Surrogate-model predictions

estimated r2SCAN+rVV10 predicts that the Mn₅Ge₃(101̄0) [P6₃/mcm]/SiO₂(001) [I4̄2d] interface (remark: this method failed a lab check: work of separation) has a work of separation of 1.59 J/m².
estimated r2SCAN+rVV10 gives the Ti₅Si₄(100) [P4₁2₁2]/CrI₃(0001) [R3̄] interface (remark: this method failed a lab check: work of separation) a work of separation of 1.35 J/m².
estimated r2SCAN+rVV10 predicts that Re(0001) on ZrO2(101) (tetragonal zirconia structure) (remark: this method failed a lab check: a work of adhesion's change between two substrates) has a work of separation of 1.61 J/m².
estimated r2SCAN+rVV10 predicts that the La₂BiO₂(101) [I4/mmm]/Cu(111) [Fm3̄m] interface has a work of separation of 1.59 J/m².
estimated r2SCAN+rVV10 predicts that the Cu₃Ge(001) [Pmmn]/GeTe(100) [Fm3̄m] interface (remark: this method failed a lab check: work of separation) has a work of separation of 1.26 J/m².
estimated r2SCAN+rVV10 gives the RuO₂(100) [P4₂/mnm]/PdHg(101) [P4/mmm] interface a work of separation of 1.06 J/m².
estimated r2SCAN+rVV10 predicts that the SrPd₅(101̄0) [P6/mmm]/LaZn₅(112̄1) [P6/mmm] interface has a work of separation of 3.79 J/m².
estimated r2SCAN+rVV10 predicts that Fm-3m PbTe(100) on Pm-3m Ca3PN(100) has a work of separation of 1.08 J/m².
estimated r2SCAN+rVV10 gives the SiO₂(001) [P4₁2₁2]/TaON(100) [P2₁/c] interface a work of separation of 2.97 J/m².
estimated r2SCAN+rVV10 predicts that I4/m Ti4O5(101) on Pmmn CuTe(001) has a work of separation of 2.04 J/m².
estimated r2SCAN+rVV10 gives the W₂B(001) [I4/mcm]/ZrRu(110) [Pm3̄m] interface a work of separation of 5.02 J/m².
estimated r2SCAN+rVV10 gives the Yb(100) [Fm3̄m]/Na(110) [Im3̄m] interface a work of separation of 0.83 J/m².
estimated r2SCAN+rVV10 predicts that the Sr(0001) [P6₃/mmc]/CaP(101̄0) [P6̄2m] interface (remark: this method failed a lab check: work of separation) has a work of separation of 1.27 J/m².
estimated r2SCAN+rVV10 gives the SrO(100) [Fm3̄m]/GeO₂(101̄1) [P3₁21] interface a work of separation of 1.53 J/m².
estimated r2SCAN+rVV10 gives P4/mcc TaTe4(100) on P6/mmm ZrB2(0001) a work of separation of 2.52 J/m².
estimated r2SCAN+rVV10 gives the Li(100) [Im3̄m]/Li₂PdO₂(011) [Immm] interface (remark: this method failed a lab check: work of separation) a work of separation of 1.13 J/m².
estimated r2SCAN+rVV10 gives the Ar(111) [Fm3̄m]/InN(112̄0) [P6₃mc] interface a work of separation of 0.16 J/m².
estimated r2SCAN+rVV10 gives the TiH₂(101) [I4/mmm]/Cu₃Sn(100) [Pmmn] interface a work of separation of 1.84 J/m².
estimated r2SCAN+rVV10 gives the OsAl₂(001) [I4/mmm]/YScO₃(110) [Pnma] interface a work of separation of 1.61 J/m².
estimated r2SCAN+rVV10 predicts that Pm-3m YZn(110) on Fd-3m MgCu2(100) has a work of separation of 2.56 J/m².
estimated r2SCAN+rVV10 gives the YZn(111) [Pm3̄m]/TaNi₃(100) [Pmmn] interface a work of separation of 3.38 J/m².
estimated r2SCAN+rVV10 predicts that the SrRuO₃(100) [Pnma]/GaN(112̄0) [P6₃mc] interface (remark: this method failed a lab check: work of separation) has a work of separation of 1.16 J/m².
estimated r2SCAN+rVV10 gives Fm-3m YB12(110) on Pnma HfSi(110) a work of separation of 3.98 J/m².
estimated r2SCAN+rVV10 gives the GeAsSe(001) [Pnna]/TeO₃(011̄2) [R3̄c] interface a work of separation of 0.93 J/m².
estimated r2SCAN+rVV10 predicts that the NbPd₃(001) [I4/mmm]/Ti(0001) [P6₃/mmc] interface has a work of separation of 4.98 J/m².
estimated r2SCAN+rVV10 predicts that P63/mmc Mg(10-10) on R-3m La2GeI2(0001) (remark: this method failed a lab check: work of separation) has a work of separation of 0.28 J/m².
estimated r2SCAN+rVV10 predicts that the CuI(110) [F4̄3m]/YCuS₂(100) [Pnma] interface has a work of separation of 0.31 J/m².
estimated r2SCAN+rVV10 predicts that the YGe₃(001) [Cmcm]/LaPd₃(100) [Pm3̄m] interface has a work of separation of 3.26 J/m².
estimated r2SCAN+rVV10 predicts that the Nb₄O₅(100) [P4₂/nmc]/Ti₂Se(100) [Pnnm] interface has a work of separation of 3.95 J/m².
estimated r2SCAN+rVV10 gives the WC(101̄1) [P6̄m2]/Nb₃Te(100) [Pm3̄n] interface a work of separation of 4.23 J/m².
estimated r2SCAN+rVV10 predicts that the SrHg(100) [Pm3̄m]/NdOBr(001) [P4/nmm] interface (remark: this method failed a lab check: work of separation) has a work of separation of 0.66 J/m².
estimated r2SCAN+rVV10 gives Pm-3m YAg(110) on Pmmn Cu3Ge(001) a work of separation of 2.51 J/m².